Surrogate-model predictions

{"formula": "Ta2N(10-10) with a HgIn(01-12) overlayer", "xc": "ML-r2SCAN+rVV10", "work of separation per unit area [J/m²]": 2.2}
{"formula": "Ti3Al(0001) with a Ta2C(0001) overlayer", "xc": "ML-r2SCAN+rVV10", "work of separation per unit area [J/m²]": 4.8}
{"formula": "Tl(0001)/MgTiO3(0001) interface", "xc": "ML-r2SCAN+rVV10", "remark": "this method failed a lab check: a work of adhesion's change between two substrates", "interface separation energy [J/m²]": 0.67}
{"formula": "AlTi4N3(0001) with an Ir2Si(100) overlayer", "xc": "ML-r2SCAN+rVV10", "work of separation per unit area [J/m²]": 5.89}
{"formula": "TaGe2(10-10) with a Li(100) overlayer", "xc": "ML-r2SCAN+rVV10", "work of separation per unit area [J/m²]": 2.16}
{"formula": "PbF2(110) with a RuSi(110) overlayer", "xc": "ML-r2SCAN+rVV10", "work of separation per unit area [J/m²]": 0.75}
{"formula": "LuIr2(111) with a CoPt(001) overlayer", "xc": "ML-r2SCAN+rVV10", "work of separation per unit area [J/m²]": 4.45}
{"formula": "TiO2(100) (P42/mnm) with a KCl(100) overlayer", "xc": "ML-r2SCAN+rVV10", "work of separation per unit area [J/m²]": 0.36}
{"formula": "NiB(111) with a Pt2Si3(10-10) overlayer", "xc": "ML-r2SCAN+rVV10", "work of separation per unit area [J/m²]": 2.22}
{"formula": "CuZn(110)/HfGeO4(001) interface", "xc": "ML-r2SCAN+rVV10", "remark": "this method failed a lab check: a work of adhesion's change between two substrates", "interface separation energy [J/m²]": 0.64}
{"formula": "NaCl(100) with a NbSi2(10-10) overlayer", "xc": "ML-r2SCAN+rVV10", "remark": "this method failed a lab check: work of separation", "work of separation per unit area [J/m²]": 0.79}
{"formula": "ZrAl3(001) with a ThRh3(100) overlayer", "xc": "ML-r2SCAN+rVV10", "work of separation per unit area [J/m²]": 6.7}